# Properties predicted by machine learning for real and hypothetical materials (not simulated directly)

formula; space group; case; method; remark; result
interface of BiScO₃ with SrSnO₃ grown on KNbO₃(001); -; -; an ML model of a dielectric-dependent hybrid + spin-orbit coupling; this method failed a lab check; CBO (second layer relative to the first layer) -0.52 eV
SrMg₃Al₃Pd₈; Pnma; (001) face; ML-r2SCAN+rVV10; -; electron work function 3.28 eV
amorphous Y₂O₃-Ta₂O₅-HfO₂-SrO (molar ratio 35.6:33.9:23.7:6.8); -; -; ML-r2SCAN with HSE06's shift; "a learned potential made the glass; this method failed a lab check"; estimated band gap energy by the Tauc method 5.01 eV
Mg₄NiIn₂; Cmmm; -; ML-DFT-r2SCAN; -; estimated VBM–CBM gap 0.00 eV
α-W(110) contact on orthorhombic GeSe(100); -; -; ML-r2SCAN+rVV10 with HSE06 band edges; this method failed a lab check; ΦBn 0.39 eV
Lu₂TeS₂; P4₂/m; (101) face; ML-DFT-r2SCAN; -; E_surf 0.58 J/m2
amorphous Ge23Si9Te65S3; -; -; ML-r2SCAN+rVV10; a learned potential made the glass; Young's modulus of elasticity 20.1 GPa
amorphous Si₀.₆₉Zr₀.₂₂Ca₀.₀₉O₀.₈₈N₀.₆₉; -; -; ML-r2SCAN+rVV10; a learned potential made the glass; Young's modulus of elasticity 130 GPa
Y₃Au₄Zn₂; Amm2; (102) face; ML-r2SCAN+rVV10; -; E_surf 1.36 J/m2
U₂Zn₄CrRu; R3̄m; -; ML-DFT-r2SCAN; -; bulk elastic modulus 106 GPa
La3ScSe2; Immm; -; ML-r2SCAN+rVV10; -; formation energy from the elements -1.43 eV per atom
NaRaScSi₂O₇; C2/m; -; ML-DFT-HSE06; -; high-frequency dielectric constant ε∞ 2.94